Approximate values: calculated results with some random noise added.

The approximate HSE06 hybrid DFT result for the migration barrier within the (0 0 1) plane of migration of the copper interstitial in corundum Al2O3 (q=+1) is 1.86 eV.
Q: What is the approximate r2SCAN meta-GGA interfacial segregation energy relative to bulk InP for Cd in place of Ga or In at the interface of In0.5Ga0.5As on InP(001) (0.72×10¹⁴ per cm²)? A: about -0.22 eV.
With the approximate r2SCAN meta-GGA functional, the upper limit on E_mig for 3D diffusion for migration of the molybdenum interstitial in hexagonal La2O3 (q=+2) (remark: The lowest form's or the saddle's largest moves, in the smaller cell and then in HSE06, add up to over 0.8 Å, so HSE06's value is less sure; If the spin changes on the way, to 2 unpaired electrons, the barrier in r2SCAN could be as low as 2.43 eV; If the spin changes on the way, to 2 unpaired electrons, the barrier in HSE06 could be as low as 2.43 eV) works out to 3.61 eV.
As for Mo0.75W0.25S2 on MoSe2 (remark: this method failed a lab check: barrier for holes), the barrier height for holes going from the bottom layer to the top layer with approximate r²SCAN+rVV10 with HSE06 band edges comes out at about 0.39 eV.
Using approximate r2SCAN meta-GGA, we find that the transition level ε(+1/-1) measured from the VBM for N on O's site next to a vacancy of O in ZrSiO4 (I41/amd) (remark: N_O–v_O(+1) has rearranged away from the named sites) is 3.11 eV.
For Ca on Zr's site next to Ga on Zr's site in monoclinic ZrO2 (P21/c) (remark: the host may rearrange around Ca_Zr–Ga_Zr(0); the host may rearrange around Ca_Zr(0)), approximate HSE06 hybrid DFT gives the E_bind for neutral pair from neutral constituents (energy released on pairing) as about 1.30 eV.
